# Surrogate-model predictions

K(110) on top of tetragonal zirconia-type ZrO₂(101) by ML-r²SCAN+rVV10 with HSE06 band edges → n-type SBH 0.4 eV